Machine-learning estimates, not calculations

Q: What does ML-predicted r²SCAN+rVV10 give for Pm-3m Ba3SnO(100) on R-3 YI3(0001) (remark: this method failed a lab check: work of separation)?
A: The work of separation (WoS) is 0.61 J/m2.

Task: estimate the ML-predicted r²SCAN+rVV10 result for CuAu(101) in contact with TiAl-terminated Ti₃AlN(001) (remark: this method has passed no lab check, and failed one on pairs that react).
Answer: interfacial cleavage energy 2.97 J/m2

Q: What does ML-predicted r²SCAN+rVV10 give for ScRh₃(100) [Pm3̄m] deposited on YCo₅(101̄0) [P6/mmm]?
A: The work of separation (WoS) is 4.16 J/m2.

Task: estimate the ML-predicted r²SCAN+rVV10 result for V₃S(110) [I4̄2m] deposited on MoSi₂(110) [I4/mmm].
Answer: work of separation (WoS) 3.67 J/m2

Task: estimate the ML-predicted r²SCAN+rVV10 result for RbF(100) [Fm3̄m] deposited on VFeSb(110) [F4̄3m].
Answer: work of separation (WoS) 0.55 J/m2

Q: What does ML-predicted r²SCAN+rVV10 give for ZrN(100) [Fm3̄m] deposited on TaTe₄(100) [P4/mcc]?
A: The work of separation (WoS) is 1.1 J/m2.

Task: estimate the ML-predicted r²SCAN+rVV10 result for Ta₅N₆(0001) [P6₃/mcm] deposited on TbMg(111) [Pm3̄m].
Answer: work of separation (WoS) 3.52 J/m2

Q: What does ML-predicted r²SCAN+rVV10 give for TlBiS₂(101̄4) [R3̄m] deposited on CsAu(100) [Pm3̄m]?
A: The work of separation (WoS) is 0.57 J/m2.

Task: estimate the ML-predicted r²SCAN+rVV10 result for Ni₂Ge(001) [Pnma] deposited on TiTe₂(0001) [P3̄m1].
Answer: work of separation (WoS) 1.45 J/m2

Q: What does ML-predicted r²SCAN+rVV10 give for I4/m Ga2Te5(101) on I-42d CuAlSe2(110)?
A: The work of separation (WoS) is 0.79 J/m2.

Q: What does ML-predicted r²SCAN+rVV10 give for Sn(110) [I4₁/amd] deposited on TaVO₅(100) [Pnma] (remark: this method failed a lab check: work of separation)?
A: The work of separation (WoS) is 0.42 J/m2.

Task: estimate the ML-predicted r²SCAN+rVV10 result for SrHg(110) [Pm3̄m] deposited on MgB₂(101̄1) [P6/mmm].
Answer: work of separation (WoS) 1.57 J/m2

Task: estimate the ML-predicted r²SCAN+rVV10 result for Ti(0001) in contact with Si-terminated La₂SiO₅(010) (remark: this method failed a lab check: a work of adhesion's change between two substrates).
Answer: interfacial cleavage energy 1.72 J/m2

Q: What does ML-predicted r²SCAN+rVV10 give for NdPt₂(100) [Fd3̄m] deposited on Co₃O₄(100) [Fd3̄m] (remark: this method failed a lab check: work of separation)?
A: The work of separation (WoS) is 4.38 J/m2.

Q: What does ML-predicted r²SCAN+rVV10 give for ZrS₂(0001) [P3̄m1] deposited on BN(110) [F4̄3m]?
A: The work of separation (WoS) is 0.3 J/m2.

Task: estimate the ML-predicted r²SCAN+rVV10 result for Mg(0001) on HfO2(111) (baddeleyite structure) (remark: this method failed a lab check: a work of adhesion's change between two substrates).
Answer: interfacial cleavage energy 0.84 J/m2

Task: estimate the ML-predicted r²SCAN+rVV10 result for Au(110) [Fm3̄m] deposited on Bi₂O₃(010) [P2₁/c] (remark: this method failed a lab check: work of separation).
Answer: work of separation (WoS) 0.68 J/m2

Task: estimate the ML-predicted r²SCAN+rVV10 result for I4/mmm Ba4As2O(001) on Pca21 HfO2(100).
Answer: work of separation (WoS) 1.06 J/m2

Q: What does ML-predicted r²SCAN+rVV10 give for WN(0001) [P6̄m2] deposited on Tm₂O₂S(0001) [P3̄m1] (remark: this method failed a lab check: work of separation)?
A: The work of separation (WoS) is 2.69 J/m2.

Task: estimate the ML-predicted r²SCAN+rVV10 result for CoPt(100) [P4/mmm] deposited on Rb₂Se(110) [Fm3̄m] (remark: this method failed a lab check: work of separation).
Answer: work of separation (WoS) 1.11 J/m2

Q: What does ML-predicted r²SCAN+rVV10 give for Sn(100) in contact with TiO2-terminated BaTiO₃(001) (remark: this method failed a lab check: a work of adhesion's change between two substrates)?
A: The interfacial cleavage energy is 0.75 J/m2.

Q: What does ML-predicted r²SCAN+rVV10 give for SrHg(100) [Pm3̄m] deposited on InGaP₂(001) [P4̄m2] [zincblende (100)] (remark: this method failed a lab check: work of separation)?
A: The work of separation (WoS) is 1.85 J/m2.

Task: estimate the ML-predicted r²SCAN+rVV10 result for Fm-3m HfN(100) on P63/mmc Sm(0001).
Answer: work of separation (WoS) 2.07 J/m2

Task: estimate the ML-predicted r²SCAN+rVV10 result for Ir₃Ge₇(100) [Im3̄m] deposited on MoB(001) [I4₁/amd].
Answer: work of separation (WoS) 2.54 J/m2

Task: estimate the ML-predicted r²SCAN+rVV10 result for TaC(100) [Fm3̄m] deposited on YMg(110) [Pm3̄m].
Answer: work of separation (WoS) 2.62 J/m2

Q: What does ML-predicted r²SCAN+rVV10 give for TmMg(100) [Pm3̄m] deposited on Sr(0001) [P6₃/mmc]?
A: The work of separation (WoS) is 1.42 J/m2.

Task: estimate the ML-predicted r²SCAN+rVV10 result for NiTe₂(0001) [P3̄m1] deposited on SmSI(0001) [R3̄m] (remark: this method failed a lab check: work of separation).
Answer: work of separation (WoS) 0.22 J/m2

Q: What does ML-predicted r²SCAN+rVV10 give for Mg(101̄1) [P6₃/mmc] deposited on Hf₃Si₂(110) [P4/mbm]?
A: The work of separation (WoS) is 2.61 J/m2.

Task: estimate the ML-predicted r²SCAN+rVV10 result for Cu₂HgSiTe₄(001) [I4̄2m] deposited on KLaS₂(101̄4) [R3̄m].
Answer: work of separation (WoS) 0.59 J/m2

Q: What does ML-predicted r²SCAN+rVV10 give for Cu(111) in contact with Zr-terminated CaZrO₃(010) (remark: this method failed a lab check: a work of adhesion's change between two substrates)?
A: The interfacial cleavage energy is 1.28 J/m2.

Task: estimate the ML-predicted r²SCAN+rVV10 result for VRh₃(110) [Pm3̄m] deposited on LiPb(101̄1) [R3̄m].
Answer: work of separation (WoS) 2.77 J/m2

Q: What does ML-predicted r²SCAN+rVV10 give for CdS(110) [F4̄3m] deposited on Sc₂Te₃(001) [Fddd]?
A: The work of separation (WoS) is 0.96 J/m2.